Machine-learning estimates for possibly hypothetical materials

## melt-quenched amorphous Si–Zr–Ta–O (13.9 at.% Si, 12.3 at.% Zr, 6.1 at.% Ta and 67.7 at.% O)
ML-DFT-r2SCAN results
remark: a learned potential made the glass
static relative permittivity ε_r: 11

## melt-quenched amorphous Ge–Al–Sc–O (18.8 at.% Ge, 14.5 at.% Al, 2.9 at.% Sc and 63.8 at.% O)
ML-DFT-r2SCAN results
remark: a learned potential made the glass
static relative permittivity ε_r: 9

## amorphous Sn58Ga28Si14 oxide
ML-DFT-r2SCAN results
remark: a learned potential made the glass
static relative permittivity ε_r: 12

## melt-quenched amorphous Hf–Ta–La–O (15.4 at.% Hf, 13.8 at.% Ta, 2.2 at.% La and 68.6 at.% O)
ML-DFT-r2SCAN results
remark: a learned potential made the glass
static relative permittivity ε_r: 19

## melt-quenched amorphous In–Sn–Mg–Ga–O (23.4 at.% In, 6.7 at.% Sn, 5.2 at.% Mg, 4.4 at.% Ga and 60.3 at.% O)
ML-DFT-r2SCAN results
remark: a learned potential made the glass
static relative permittivity ε_r: 15

## melt-quenched amorphous Ti–Hf–P–O (22.2 at.% Ti, 6.5 at.% Hf, 3.9 at.% P and 67.3 at.% O)
ML-DFT-r2SCAN results
remark: a learned potential made the glass
static relative permittivity ε_r: 22

## melt-quenched amorphous Si–Ge–O–N (22.5 at.% Si, 16.9 at.% Ge, 24.2 at.% O and 36.4 at.% N)
ML-DFT-r2SCAN results
remark: a learned potential made the glass
static relative permittivity ε_r: 8

## melt-quenched amorphous La–Hf–Nb–O (19.5 at.% La, 9.6 at.% Hf, 6.4 at.% Nb and 64.5 at.% O)
ML-DFT-r2SCAN results
remark: a learned potential made the glass
static relative permittivity ε_r: 23